junction between GaAsSb (Sb content 81.25%) and In<sub>0.75</sub>Al<sub>0.25</sub>As<sub>0.375</sub>P<sub>0.625</sub> on a (110) InP substrate | ML-HSE06+SOC (remark: this method failed a lab check) | electron barrier from the first layer into the second -0.3 eV
GaAs0.0625Sb0.9375/In0.5625Al0.3125Ga0.125As0.75Sb0.25 on InAs(001) | ML-HSE06+SOC (remark: this method failed a lab check) | electron barrier from the first layer into the second -0.4 eV
ZnS0.3125Te0.6875/AlAs0.3125P0.6875 on GaAs(001) | ML-HSE06+SOC (remark: this method failed a lab check) | electron barrier from the first layer into the second -0.5 eV
junction between ZnCdSe (Zn content 6.25%) and In<sub>0.75</sub>Al<sub>0.25</sub>As<sub>0.3125</sub>P<sub>0.6875</sub> on a (001) Zn<sub>0.375</sub>Cd<sub>0.625</sub>Se substrate | ML-HSE06+SOC (remark: this method failed a lab check) | electron barrier from the first layer into the second 0.5 eV
GaSb/In0.5625Al0.0625Ga0.375As on InP(001) | ML-HSE06+SOC (remark: this method failed a lab check) | electron barrier from the first layer into the second -0.8 eV
junction between SiGe (Ge content 93.75%) and SiGe (Ge content 59.375%) on a (001) Si substrate | ML-HSE06+SOC (remark: this method failed a lab check) | electron barrier from the first layer into the second -0.1 eV
junction between InGaAs (In content 81.25%) and AlAsSb (Sb content 31.25%) on a (001) InP substrate | ML-HSE06+SOC (remark: this method failed a lab check) | electron barrier from the first layer into the second 0.9 eV
junction between In<sub>0.125</sub>Al<sub>0.875</sub>As<sub>0.0625</sub>Sb<sub>0.9375</sub> and InGaAs (In content 6.25%) on a (001) InP substrate | ML-HSE06+SOC (remark: this method failed a lab check) | electron barrier from the first layer into the second -0.7 eV
junction between GaAsSb (Sb content 25%) and InAlP (In content 56.25%) on a (001) AlAs<sub>0.625</sub>Sb<sub>0.375</sub> substrate | ML-HSE06+SOC (remark: this method failed a lab check) | electron barrier from the first layer into the second 0.4 eV
junction between AlGaSb (Al content 56.25%) and InAlSb (In content 31.25%) on a (001) Al<sub>0.375</sub>Ga<sub>0.625</sub>Sb substrate | ML-HSE06+SOC (remark: this method failed a lab check) | electron barrier from the first layer into the second 0.1 eV
GaAs0.9375P0.0625/In0.8125Al0.1875As on In0.375Ga0.625As(001) | ML-HSE06+SOC (remark: this method failed a lab check) | electron barrier from the first layer into the second -0.2 eV
junction between Cd<sub>0.3125</sub>Mg<sub>0.6875</sub>S<sub>0.625</sub>Te<sub>0.375</sub> and GaAs on a (001) Si<sub>0.25</sub>Ge<sub>0.75</sub> substrate | ML-HSE06+SOC (remark: this method failed a lab check) | electron barrier from the first layer into the second -0.2 eV
Al0.3125Ga0.6875As0.9375P0.0625/Ge on AlAs0.25P0.75(110) | ML-HSE06+SOC (remark: this method failed a lab check) | electron barrier from the first layer into the second -0.3 eV
junction between Al<sub>0.0625</sub>Ga<sub>0.9375</sub>As<sub>0.8125</sub>P<sub>0.1875</sub> and AlGaAs (Al content 18.75%) on a (001) GaAs substrate | ML-HSE06+SOC (remark: this method failed a lab check) | electron barrier from the first layer into the second 0.0 eV
Al0.125Ga0.875N/In0.25Al0.625Ga0.125N on ZnO(0001) | ML-HSE06+SOC (remark: this method failed a lab check) | electron barrier from the first layer into the second -0.1 eV
junction between In<sub>0.1875</sub>Al<sub>0.0625</sub>Ga<sub>0.75</sub>As and In<sub>0.1875</sub>Al<sub>0.8125</sub>As<sub>0.875</sub>P<sub>0.125</sub> on a (001) GaAs substrate | ML-HSE06+SOC (remark: this method failed a lab check) | electron barrier from the first layer into the second 0.3 eV